# Predictions of a model fitted to DFT for possibly hypothetical materials

Calculations on C8H10N2O4 in P-1 with ML-r²SCAN+rVV10 yield a m_e* of 4.7 m_0.
With ML-r2SCAN, we obtain for the Mg4Sc4Al2Zn6In(120) surface in P1 a work function of 3.85 eV.
With ML-r2SCAN, we obtain for RbTa(PO4)2 in P-3 a hole effective mass of 6.1 m_0.
With ML-r²SCAN, quasi-harmonic to first order, we obtain for Be2GeO4 in Pc a direction-averaged linear expansion coefficient α_L(300 K) computed with the r2SCAN functional of 4.1 ppm/K.
Calculations on a dilute Si dopant in As in I41/amd with ML-r2SCAN yield a solution energy relative to the elemental solute of 0.20 eV.
Calculations on a sulfur-site vacancy (VS) in Li4CaSi2S2 in P-3m1 (in the growth environment that most promotes this defect) with ML-r²SCAN+rVV10 with HSE06 band edges (remark: further charges may be stable) yield a formation energy (E_F = E_g/2) of 1.35 eV.
With ML-HSE06, we obtain for Mg2TeI2 in R-3m a predicted electronic band gap of 2.47 eV.
Calculations on B2SiO5 in Cmcm with ML-HSE06 yield a predicted electronic band gap of 7.65 eV.
With ML-r²SCAN+rVV10, we obtain for F-43m ScNiBi(110) on P63/mmc MoSe2(0001) (remark: this method failed a lab check) an interfacial work of separation of 0.64 J/m².
With ML-r2SCAN, we obtain for the MnPt7BeSi3(11-20) surface in R3m a γ_surf of 1.65 J/m².
With ML-r2SCAN, we obtain for Ba4PtS3 in I4/mmm (remark: without LO-TO splitting) a highest-frequency Γ mode without LO–TO splitting of 197 1/cm.
Calculations on C12H17NO4S in P21 with ML-r²SCAN+rVV10 yield a hole effective mass of 11.6 m_0.